These calculated values have been blurred a little, so none is exact

compound  symmetry  system  functional  remark  result
rhombohedral perovskite LaAlO3  -  missing lanthanum atom paired with a V_O vacancy  approximate HSE06  -  defect-pair binding energy for v_La(-3) + v_O(0) → v_La–v_O(-3) -0.15 eV
monoclinic HfO2  -  nearest-neighbor pair of Si at a Hf site and substitutional Ba on the Hf sublattice  approximate HSE06  the host may rearrange around Ba_Hf–Si_Hf(0); the host may rearrange around Ba_Hf(0)  complex binding energy, Ba_Hf(0) + Si_Hf(0) → Ba_Hf–Si_Hf(0) 1.88 eV
alpha-Al2O3  R-3c  F on O's site next to Ge on Al's site  approximate HSE06  some electrons of F_O–Ge_Al(-3) may be the host's own  charge transition level (0/-3) below the conduction band minimum 0.87 eV
HfSiO4  -  Sn on interstitial sites in charge state 0, zircon-type  approximate HSE06  The lowest form's or the saddle's largest moves, in the smaller cell and then in HSE06, add up to over 0.8 Å, so HSE06's value is less sure  long-range migration barrier (along [0 0 1]) 0.13 eV
diamond  -  Al replacing a C atom paired with Si on the C site  approximate HSE06  -  transition level for 0/-1 relative to the VBM 2.57 eV
SiC  F-43m  interstitial Mo diffusion, 3C, charge +1, unpaired electrons: 1  approximate r2SCAN  -  migration enthalpy (in all three dimensions) 2.01 eV
α-quartz SiO2  P3221  P in place of one Si atom next to substitutional Sn on the Si sublattice  approximate HSE06  the host may rearrange around P_Si–Sn_Si(-1)  transition level above valence band (0/-1) 5.25 eV
wurtzite GaN  -  nearest-neighbour pair of substitutional Zn on the Ga site and the Sc-on-Ga substitution  approximate HSE06  -  energy lowering upon pairing, Sc_Ga(0) + Zn_Ga(-1) → Sc_Ga–Zn_Ga(-1) -0.04 eV
β-Si3N4  -  Ti occupying one Si site paired with the P-on-Si substitution at nearest-neighbour distance  approximate HSE06  -  defect-pair binding energy for P_Si(-1) + Ti_Si(-1) → P_Si–Ti_Si(-2) 0.42 eV
zinc-blende ZnTe  -  N substituting for Te as a nearest neighbour of a vacancy on the Zn sublattice  approximate HSE06  N_Te–v_Zn(+2) can rearrange into a lower defect; the host may rearrange around N_Te–v_Zn(+2); N_Te–v_Zn can rearrange into a lower defect  binding energy (attraction positive) for N_Te(-1) + v_Zn(0) + 3 h⁺ → N_Te–v_Zn(+2) 0.59 eV
silicon  -  nearest-neighbour pair of Al at a site normally held by Si and C substituting for Si  approximate HSE06  -  neutral binding energy 0.64 eV
germanium  -  As on Ge's site next to C on Ge's site  approximate HSE06  -  E(0/-1) − E_VBM 1.18 eV
β-Ga2O3  -  Ca on Ga's site next to Si on Ga's site  approximate HSE06  -  transition level above valence band (+1/0) -0.02 eV
rutile GeO2  -  As_Ge-V_O pair  approximate HSE06  -  location of ε(+3/+1) above the valence band edge 1.31 eV
TiO2  -  +2 state of Ag interstitial, rutile, unpaired electrons: 1  approximate r2SCAN  The test that the top is a first-order saddle didn't settle  diffusion barrier (along [0 0 1]) 0.37 eV
2H-MoS2  P63/mmc  nearest-neighbor pair of a Re_Mo substitution and substitutional carbon on the sulfur sublattice  approximate HSE06  the donor level of Re_Mo is probably too deep  binding energy (positive if they attract) (between neutral defects) 1.16 eV
cubic BN  -  Mg at a site normally held by B paired with a vacancy on the B sublattice at nearest-neighbour distance  approximate HSE06  Mg_B–v_B can rearrange into a lower defect  ε(-2/-3) referenced to the valence band edge 3.33 eV
wurtzite AlN  P63mc  Y_Al-V_Al pair  approximate HSE06  Y_Al–v_Al can rearrange into a lower defect  ε(0/-1) referenced to the valence band edge 1.69 eV
orthorhombic Si2N2O  -  N vacancy beside F replacing an O atom  approximate HSE06  F_O–v_N can rearrange into a lower defect; v_N can rearrange into a lower defect  binding energy of the pair in charge state -2 0.14 eV
bixbyite In2O3  Ia-3  complex of substitutional Mg on the In site and F occupying one O site at nearest-neighbour separation  approximate HSE06  -  complex binding energy with E_F at mid-gap 0.97 eV
zinc-blende AlAs  -  Ru on interstitial sites in the 0 charge state, unpaired electrons: 2  approximate HSE06  -  migration barrier (in all three dimensions) 1.22 eV
HfZrO4  Pc  Al_Hf-Ti_Hf complex, an ordered alloy  approximate HSE06  Al_Hf–Ti_Hf can rearrange into a lower defect  fixed-charge binding energy (q = -1) 0.72 eV
YF3  Pnma  Ga atom at an interstitial site carrying total charge +3, orthorhombic  approximate r2SCAN  -  migration barrier (along [0 1 0]) 1.97 eV
monoclinic ZrO2  -  Si replacing a Zr atom beside a Ca_Zr substitution  approximate HSE06  the host may rearrange around Ca_Zr–Si_Zr(0); the host may rearrange around Ca_Zr(0)  binding energy (positive if they attract) (between neutral defects) 1.61 eV